Estimates, from a fitted model

Table. ML-estimated elastic constant c11 [GPa].
Re0.63Fe0.37: 461
NdCuNi0.06P2: 174
Rb3NaCr2O8: 56
Cr2TiO8: 125
Sb2O: 96
Y0.94Er0.06C2: 177
Sm3AlS6: 116
SrMg0.24Ta0.76O3 (Pm-3m): 272
Y3Ge2: 161
LiBrO3 (P213, no. 198): 64
Mn0.78Co0.22: 183
KSrF3: 89
NaCaCl3: 47.1
Fe0.31Mn0.69: 179
LiSrP: 97